Estimated by a model fitted to DFT

ScSb(100)/NbSb₂(001) stack | estimated r²SCAN+rVV10 | ideal work of separation (W_sep) 1.59 J/m2
Fe(110)/V₃B₂(110) stack | estimated r²SCAN+rVV10 | ideal work of separation (W_sep) 5.37 J/m2
RbAgO(110)/PrN(100) stack | estimated r²SCAN+rVV10 | ideal work of separation (W_sep) 0.61 J/m2
CaAg(001)/cubic CdS(110) stack | estimated r²SCAN+rVV10 (remark: this method failed a lab check: work of separation) | ideal work of separation (W_sep) 1.56 J/m2
TiSi₂(001) (Fddd)/ScCl₃(0001) stack | estimated r²SCAN+rVV10 (remark: this method failed a lab check: work of separation) | ideal work of separation (W_sep) 0.33 J/m2
Pt₂Si(101)/SrMg(100) stack | estimated r²SCAN+rVV10 | ideal work of separation (W_sep) 2.78 J/m2
Ta(110)/Y₄C₅(100) stack | estimated r²SCAN+rVV10 | ideal work of separation (W_sep) 2.22 J/m2
Pm-3m HfRu(100) on Fm-3m HoS(100) | estimated r²SCAN+rVV10 | ideal work of separation (W_sep) 2.58 J/m2
Lu₂Ti₂O₇(100)/ScAlN₂(010) [wurtzite (10-10)] stack | estimated r²SCAN+rVV10 | ideal work of separation (W_sep) 1.54 J/m2
Sb(0001)/Y-ended YB₂(11−21) | estimated r²SCAN+rVV10 (remark: this method has passed no lab check, and failed one on pairs that react) | separation work 1.37 J/m2
Cd(0001) on B2O3(01−11) (trigonal boria structure) | estimated r²SCAN+rVV10 (remark: this method failed a lab check: a work of adhesion's change between two substrates) | separation work 0.25 J/m2
TaNi₂(112)/HfSi(210) stack | estimated r²SCAN+rVV10 | ideal work of separation (W_sep) 3.91 J/m2
Ta₂Ni(110)/AuZn(100) stack | estimated r²SCAN+rVV10 | ideal work of separation (W_sep) 3.89 J/m2
HfB₂(10-11)/MgH₂(110) stack | estimated r²SCAN+rVV10 (remark: this method failed a lab check: work of separation) | ideal work of separation (W_sep) 1.63 J/m2
Mo₂C(111)/CaH₂(100) stack | estimated r²SCAN+rVV10 (remark: this method failed a lab check: work of separation) | ideal work of separation (W_sep) 2.19 J/m2
monoclinic MoO₂(100)/Fe(100) stack | estimated r²SCAN+rVV10 | ideal work of separation (W_sep) 2.62 J/m2
SrMg₂Bi₂(0001)/As₂Te₃(001) stack | estimated r²SCAN+rVV10 | ideal work of separation (W_sep) 0.47 J/m2
Cmcm AgCuS(100) on Pnma SnSe(100) | estimated r²SCAN+rVV10 | ideal work of separation (W_sep) 0.32 J/m2
NbTe₄(100)/Co₂MnSi(110) stack | estimated r²SCAN+rVV10 | ideal work of separation (W_sep) 1.38 J/m2
CdTe(110)/Ca₃SnO(110) stack | estimated r²SCAN+rVV10 | ideal work of separation (W_sep) 1.37 J/m2
Cmcm HfSi2(021) on P-6m2 NbN(10-10) | estimated r²SCAN+rVV10 | ideal work of separation (W_sep) 1.79 J/m2
Ni₃Sn₄(20-1)/Ti₂GaC(0001) stack | estimated r²SCAN+rVV10 | ideal work of separation (W_sep) 3.71 J/m2
Bi(0001)/GaPO₄(01−12) | estimated r²SCAN+rVV10 (remark: this method failed a lab check: a work of adhesion's change between two substrates) | separation work 0.27 J/m2
Sn(100)/MoN(10-10) stack | estimated r²SCAN+rVV10 | ideal work of separation (W_sep) 1.48 J/m2
NbRh₃(100)/Co₂FeSi(110) stack | estimated r²SCAN+rVV10 | ideal work of separation (W_sep) 4.91 J/m2
R-3 MgPSe3(0001) on Pmc21 AlInN2(010) [wurtzite (10-10)] | estimated r²SCAN+rVV10 | ideal work of separation (W_sep) 0.52 J/m2
F-43m GaP(100) on Fm-3m PbF2(110) | estimated r²SCAN+rVV10 | ideal work of separation (W_sep) 0.62 J/m2
Pm-3m HfRu(100) on P4/mmm BaNb7O9(001) | estimated r²SCAN+rVV10 | ideal work of separation (W_sep) 2.47 J/m2
TbAs(100)/SrN₆(011) stack | estimated r²SCAN+rVV10 (remark: this method failed a lab check: work of separation) | ideal work of separation (W_sep) 0.5 J/m2
Rh(110)/Bi₂Te₃(0001) stack | estimated r²SCAN+rVV10 (remark: this method failed a lab check: work of separation) | ideal work of separation (W_sep) 2.3 J/m2
Zr(0001)/Nb₂O₅(111) | estimated r²SCAN+rVV10 (remark: this method failed a lab check: a work of adhesion's change between two substrates) | separation work 3.62 J/m2
NiAl(111)/SrCl₂(110) stack | estimated r²SCAN+rVV10 (remark: this method failed a lab check: work of separation) | ideal work of separation (W_sep) 0.76 J/m2